Properties predicted by machine learning (not calculations).

When Y0.5Bi0.5Al0.25In0.75O3/KTa0.5Sb0.5O3 on Sr0.5Ca0.5GeO3(001) is calculated with an ML model of a dielectric-dependent hybrid with spin–orbit coupling (remark: this method failed a lab check), the valence band lineup (Y0.5Bi0.5Al0.25In0.75O3 measured from KTa0.5Sb0.5O3) is 1.68 eV. We ran an ML model of a dielectric-dependent hybrid with spin–orbit coupling on the Ba0.5Ca0.5HfO3/LaScO3 heterojunction on a (001) BaTiO3 substrate (remark: this method failed a lab check) and found that its valence band lineup (Ba0.5Ca0.5HfO3 measured from LaScO3) is -0.56 eV. We ran an ML model of a dielectric-dependent hybrid with spin–orbit coupling on the PbSn0.5Ti0.5O3/KTaO3 heterojunction on a (001) BaTiO3 substrate (remark: this method failed a lab check) and found that its valence band lineup (PbSn0.5Ti0.5O3 measured from KTaO3) is 0.87 eV. We ran an ML model of a dielectric-dependent hybrid with spin–orbit coupling on the PbZr0.25Ge0.75O3/NaTaO3 heterojunction on a (001) SrTiO3 substrate (remark: this method failed a lab check) and found that its valence band lineup (PbZr0.25Ge0.75O3 measured from NaTaO3) is 1.08 eV. When the SrSnO3/Ba0.5Ca0.5Sn0.25Ge0.75O3 heterojunction on a (001) AgTa0.25Nb0.75O3 substrate is calculated with an ML model of a dielectric-dependent hybrid with spin–orbit coupling (remark: this method failed a lab check), the valence band lineup (SrSnO3 measured from Ba0.5Ca0.5Sn0.25Ge0.75O3) is -0.54 eV. When the β-Al1.25In0.25Ga0.5O3/β-Al0.25Ga1.75O3 heterojunction on a (010) β-Al0.25Ga1.75O3 substrate is calculated with an ML model of a dielectric-dependent hybrid with spin–orbit coupling (remark: this method failed a lab check), the valence band lineup (β-Al1.25In0.25Ga0.5O3 measured from β-Al0.25Ga1.75O3) is -0.17 eV. When the Sr0.5Pb0.5SnO3/Sr0.5Pb0.5Zr0.75Ti0.25O3 heterojunction on a (001) GdScO3 substrate is calculated with an ML model of a dielectric-dependent hybrid with spin–orbit coupling (remark: this method failed a lab check), the valence band lineup (Sr0.5Pb0.5SnO3 measured from Sr0.5Pb0.5Zr0.75Ti0.25O3) is -0.36 eV. We ran an ML model of a dielectric-dependent hybrid with spin–orbit coupling on KTa0.25Nb0.75O3/LaAl0.5Y0.5O3 on Y0.5Bi0.5Al0.5Lu0.5O3(001) (remark: this method failed a lab check) and found that its valence band lineup (KTa0.25Nb0.75O3 measured from LaAl0.5Y0.5O3) is 0.07 eV. We ran an ML model of a dielectric-dependent hybrid with spin–orbit coupling on the NaTa0.25Sb0.75O3/Ba0.5Ca0.5SnO3 heterojunction on a (001) AgNbO3 substrate (remark: this method failed a lab check) and found that its valence band lineup (NaTa0.25Sb0.75O3 measured from Ba0.5Ca0.5SnO3) is 0.01 eV. When the K0.5Na0.5TaO3/CaHf0.75Ti0.25O3 heterojunction on a (001) LaGaO3 substrate is calculated with an ML model of a dielectric-dependent hybrid with spin–orbit coupling (remark: this method failed a lab check), the valence band lineup (K0.5Na0.5TaO3 measured from CaHf0.75Ti0.25O3) is -0.03 eV. We ran an ML model of a dielectric-dependent hybrid with spin–orbit coupling on the AgNbO3/KTaO3 heterojunction on a (001) K0.5Ag0.5SbO3 substrate (remark: this method failed a lab check) and found that its valence band lineup (AgNbO3 measured from KTaO3) is 0.93 eV. We ran an ML model of a dielectric-dependent hybrid with spin–orbit coupling on the β-Ga2O3/β-Al1.25In0.5Ga0.25O3 heterojunction on a (010) β-Al0.75In0.5Ga0.75O3 substrate (remark: this method failed a lab check) and found that its valence band lineup (β-Ga2O3 measured from β-Al1.25In0.5Ga0.25O3) is 0.19 eV. We ran an ML model of a dielectric-dependent hybrid with spin–orbit coupling on the Sr0.5Pb0.5Zr0.75Ti0.25O3/CaSnO3 heterojunction on a (001) BaTiO3 substrate (remark: this method failed a lab check) and found that its valence band lineup (Sr0.5Pb0.5Zr0.75Ti0.25O3 measured from CaSnO3) is 1.71 eV. We ran an ML model of a dielectric-dependent hybrid with spin–orbit coupling on β-In0.25Ga1.75O3/β-AlIn0.25Ga0.75O3 on β-Al0.25In0.25Ga1.5O3(001) (remark: this method failed a lab check) and found that its valence band lineup (β-In0.25Ga1.75O3 measured from β-AlIn0.25Ga0.75O3) is 0.13 eV. We ran an ML model of a dielectric-dependent hybrid with spin–orbit coupling on the β-Al0.25In0.25Ga1.5O3/β-Al1.25In0.5Ga0.25O3 heterojunction on a (010) β-In0.25Ga1.75O3 substrate (remark: this method failed a lab check) and found that its valence band lineup (β-Al0.25In0.25Ga1.5O3 measured from β-Al1.25In0.5Ga0.25O3) is 0.17 eV. We ran an ML model of a dielectric-dependent hybrid with spin–orbit coupling on β-Al0.5In0.25Ga1.25O3/β-Al1.25In0.5Ga0.25O3 on β-Al2O3(−201) (remark: this method failed a lab check) and found that its valence band lineup (β-Al0.5In0.25Ga1.25O3 measured from β-Al1.25In0.5Ga0.25O3) is 0.03 eV. When the β-Y0.75In0.5Lu0.75O3/β-Al0.75In0.25GaO3 heterojunction on a (010) β-Al1.25In0.5Ga0.25O3 substrate is calculated with an ML model of a dielectric-dependent hybrid with spin–orbit coupling (remark: this method failed a lab check), the valence band lineup (β-Y0.75In0.5Lu0.75O3 measured from β-Al0.75In0.25GaO3) is 0.43 eV. When β-Al0.25In0.25Ga1.5O3/β-Al0.5Ga1.5O3 on β-AlIn0.25Ga0.75O3(001) is calculated with an ML model of a dielectric-dependent hybrid with spin–orbit coupling (remark: this method failed a lab check), the valence band lineup (β-Al0.25In0.25Ga1.5O3 measured from β-Al0.5Ga1.5O3) is 0.00 eV. We ran an ML model of a dielectric-dependent hybrid with spin–orbit coupling on KNbO3/PbTiO3 on BiInO3(001) (remark: this method failed a lab check) and found that its valence band lineup (KNbO3 measured from PbTiO3) is -0.64 eV. We ran an ML model of a dielectric-dependent hybrid with spin–orbit coupling on the K0.5Na0.5Ta0.25Nb0.75O3/LaGa0.5In0.5O3 heterojunction on a (001) LaYO3 substrate (remark: this method failed a lab check) and found that its valence band lineup (K0.5Na0.5Ta0.25Nb0.75O3 measured from LaGa0.5In0.5O3) is 0.34 eV. We ran an ML model of a dielectric-dependent hybrid with spin–orbit coupling on β-Ga2O3/β-Al1.5Ga0.5O3 on β-Al0.75In0.5Ga0.75O3(−201) (remark: this method failed a lab check) and found that its valence band lineup (β-Ga2O3 measured from β-Al1.5Ga0.5O3) is 0.35 eV. When the LaAl0.5Lu0.5O3/PbTiO3 heterojunction on a (001) KTaO3 substrate is calculated with an ML model of a dielectric-dependent hybrid with spin–orbit coupling (remark: this method failed a lab check), the valence band lineup (LaAl0.5Lu0.5O3 measured from PbTiO3) is -0.91 eV. We ran an ML model of a dielectric-dependent hybrid with spin–orbit coupling on the β-Al1.25Ga0.75O3/β-Al0.75Ga1.25O3 heterojunction on a (010) β-AlGaO3 substrate (remark: this method failed a lab check) and found that its valence band lineup (β-Al1.25Ga0.75O3 measured from β-Al0.75Ga1.25O3) is -0.10 eV. When the β-In0.5Ga1.5O3/β-Al0.5Ga1.5O3 heterojunction on a (001) β-Ga2O3 substrate is calculated with an ML model of a dielectric-dependent hybrid with spin–orbit coupling (remark: this method failed a lab check), the valence band lineup (β-In0.5Ga1.5O3 measured from β-Al0.5Ga1.5O3) is 0.10 eV. When the K0.5Na0.5TaO3/NaNbO3 heterojunction on a (001) KTaO3 substrate is calculated with an ML model of a dielectric-dependent hybrid with spin–orbit coupling (remark: this method failed a lab check), the valence band lineup (K0.5Na0.5TaO3 measured from NaNbO3) is -0.19 eV. We ran an ML model of a dielectric-dependent hybrid with spin–orbit coupling on the β-Ga2O3/β-Al1.25In0.5Ga0.25O3 heterojunction on a (−201) β-Al0.5Ga1.5O3 substrate (remark: this method failed a lab check) and found that its valence band lineup (β-Ga2O3 measured from β-Al1.25In0.5Ga0.25O3) is -0.15 eV. We ran an ML model of a dielectric-dependent hybrid with spin–orbit coupling on the SrHfO3/CaZrO3 heterojunction on a (001) BaHf0.75Ti0.25O3 substrate (remark: this method failed a lab check) and found that its valence band lineup (SrHfO3 measured from CaZrO3) is -0.07 eV. We ran an ML model of a dielectric-dependent hybrid with spin–orbit coupling on β-Al0.5In0.25Ga1.25O3/β-Al0.5Ga1.5O3 on β-Al1.25In0.5Ga0.25O3(001) (remark: this method failed a lab check) and found that its valence band lineup (β-Al0.5In0.25Ga1.25O3 measured from β-Al0.5Ga1.5O3) is 0.02 eV. When the β-Al0.75Ga1.25O3/β-Al1.25Ga0.75O3 heterojunction on a (010) β-Al0.25Ga1.75O3 substrate is calculated with an ML model of a dielectric-dependent hybrid with spin–orbit coupling (remark: this method failed a lab check), the valence band lineup (β-Al0.75Ga1.25O3 measured from β-Al1.25Ga0.75O3) is 0.09 eV. We ran an ML model of a dielectric-dependent hybrid with spin–orbit coupling on the KNbO3/BaZr0.5Ti0.5Te3 heterojunction on a (001) LaInO3 substrate (remark: this method failed a lab check) and found that its valence band lineup (KNbO3 measured from BaZr0.5Ti0.5Te3) is -0.13 eV. We ran an ML model of a dielectric-dependent hybrid with spin–orbit coupling on the Sr0.5Pb0.5HfO3/BaSn0.25Ti0.75O3 heterojunction on a (001) LaLuO3 substrate (remark: this method failed a lab check) and found that its valence band lineup (Sr0.5Pb0.5HfO3 measured from BaSn0.25Ti0.75O3) is 0.53 eV. When the β-Al1.5In0.25Ga0.25O3/β-Al0.75In0.5Ga0.75O3 heterojunction on a (−201) β-Al0.75In0.5Ga0.75O3 substrate is calculated with an ML model of a dielectric-dependent hybrid with spin–orbit coupling (remark: this method failed a lab check), the valence band lineup (β-Al1.5In0.25Ga0.25O3 measured from β-Al0.75In0.5Ga0.75O3) is -0.42 eV.